The following values are all machine-learning estimates of the named functional's results, rather than calculations or measurements. Some random noise has been added.

We consider Ir on Si(110) with a single Cr interstitial at the interface (remark: an idealized interface), for which the ML-r2SCAN segregation energy (negative when the best interface site is more stable than a site inside the semiconductor) is -1.8 eV.
In ML-r2SCAN, the segregation energy (minimum dopant energy over interface sites minus its energy within the semiconductor) associated with C occupying one Si site at the Si(111) face beneath a layer of PtGe (remark: an idealized interface) is -0.8 eV.
For interstitial Zr at the interface of Ge(110) with an overlayer of Gd3Si5 (remark: an idealized interface), ML-r2SCAN gives the segregation energy (final minus initial energy as the dopant leaves the semiconductor interior for the best interface site) as -4.7 eV.
Density functional theory with ML-r2SCAN puts the segregation energy per dopant atom for the W interstitial sitting between the LaRu2 film and the Ge(001) surface (remark: an idealized interface) at -2.4 eV.
